| formula | symmetry | case | method | remark | result |
|---|---|---|---|---|---|
| Li2MgS3SeSi | Cm, No. 8 | Li vacancy | ML-r2SCAN with HSE06 band edges | further charges may be stable | transition level above valence band (0/-1) 1.10 eV |
| F12KLa2Li2Rb3 | Pn-3m, No. 224 | - | ML-r2SCAN, quasi-harmonic to first order | - | mean linear thermal expansion at 300 K by r2SCAN 30.3 10⁻⁶/K |
| amorphous Ti63Si15B12Mo10 oxide | - | - | ML-r2SCAN+rVV10 | a learned potential made the glass | Young's modulus 86 GPa |
| F-43m CuCl(110) on F-43m GaAs(110) | - | - | ML-r2SCAN+rVV10 with HSE06 band edges | - | valence offset (film less substrate) -0.70 eV |